Properties predicted by machine learning for real and hypothetical materials.

Calculations on O vacancy in Li2VNbO6 [R3] with ML-r2SCAN with HSE06 band edges (remark: further charges may be stable) yield a (+/0) charge transition level above the VBM of 3.84 eV.
Calculations on a neutral Na vacancy in Ag$_{3}$Na$_{2}$ intermetallic [Aem2, no. 39] (Na-rich) with ML-DFT (r2SCAN) yield a ΔE$_{f}$ of 0.86 eV.